Rough figures, taken from calculations and perturbed at random.

Property: metastable trap depth E_c − E_t (2+/+); system: the complex formed by a native O interstitial and Ta replacing Hf in ordered Hf0.5Zr0.5O2 (Pc, ordered alloy phase); approximate HSE06 value: 4.7 eV.
For the complex formed by a H interstitial defect and N replacing O in sapphire (Al2O3) (remark: N_O–H_i(+4) may not be converged; the host may rearrange around N_O–H_i(+4)), the metastable trap depth E_c − E_t (4+/3+) expected from approximate HSE06 is about 7.53 eV.
Entry for the complex formed by Sn replacing Si and As replacing Si in α-quartz SiO2 (remark: the host may rearrange around As_Si–Sn_Si(-1)): approximate HSE06 metastable trap depth E_c − E_t (0/-) = 4.43 eV.
Note that the approximate HSE06 metastable trap depth E_c − E_t (2-/3-) for the complex formed by C replacing O and Al replacing Zr in monoclinic ZrO2 is about 2.0 eV.
For a system consisting of the complex formed by a missing Zr atom and Ti replacing Zr in monoclinic ZrO2 (remark: the host may rearrange around Ti_Zr–v_Zr(-2); Ti_Zr–v_Zr can rearrange into a lower defect), the approximate HSE06 metastable trap depth E_c − E_t (2-/3-) is about 3.75 eV.
The approximate HSE06 number for the metastable trap depth E_c − E_t (2-/3-) of the complex formed by Ca replacing Zr and Al replacing Zr in monoclinic ZrO2 (P2_1/c) is about 3.3 eV.
Based on approximate HSE06, the metastable trap depth E_c − E_t (0/-) for the complex formed by Sn replacing Hf and Ca replacing Hf in monoclinic HfO2 (P2_1/c) (remark: the host may rearrange around Ca_Hf–Sn_Hf(0)) is estimated at about 4.57 eV.
For the complex formed by a N interstitial defect and Ti replacing Hf in monoclinic HfO2 (P2_1/c) (remark: Ti_Hf–N_i can rearrange into a lower defect), the metastable trap depth E_c − E_t (4+/3+) at the approximate HSE06 level of theory is about 5.82 eV.
Note that the approximate HSE06 metastable trap depth E_c − E_t (3+/2+) for the complex formed by a missing N atom and Ge replacing Si in β-Si3N4 is 5.22 eV.
Method: approximate HSE06; property: metastable trap depth E_c − E_t (-/2-); structure: the complex formed by a H interstitial defect and a missing Si atom in β-Si3N4 (remark: the host may rearrange around v_Si–H_i(-1)); value: 3.35 eV.
